Estimated by a model fitted to DFT

Calculations on a tetragonal Sn(110)/hexagonal WN(10-10) junction with estimated r²SCAN+rVV10 yield a work of separation of 0.9 J/m².
Calculations on Pm-3n W(110) on Fd-3m SrPd2(111) with estimated r²SCAN+rVV10 yield a work of separation of 2.7 J/m².
With estimated r²SCAN+rVV10, we obtain for a cubic TbHg(100)/hexagonal CdSe(11-20) junction (remark: this method failed a lab check: work of separation) a work of separation of 2.1 J/m².
Calculations on a cubic TmAu(110)/rhombohedral Al2O3(01-12) junction with estimated r²SCAN+rVV10 (remark: this method failed a lab check: work of separation) yield a work of separation of 1.9 J/m².
With estimated r²SCAN+rVV10, we obtain for a tetragonal Sr4P2O(101)/rhombohedral Ba2PCl(01-12) junction a work of separation of 1 J/m².
With estimated r²SCAN+rVV10, we obtain for an orthorhombic InOF(011)/cubic GeTe(111) junction a work of separation of 0.6 J/m².
With estimated r²SCAN+rVV10, we obtain for I-42d AgAlSe2(110) on Fm-3m SrS(100) a work of separation of 0.6 J/m².
With estimated r²SCAN+rVV10, we obtain for Pm-3n Mo3Si(111) on R-3m BaSiF6(11-20) (remark: this method failed a lab check: work of separation) a work of separation of 0.6 J/m².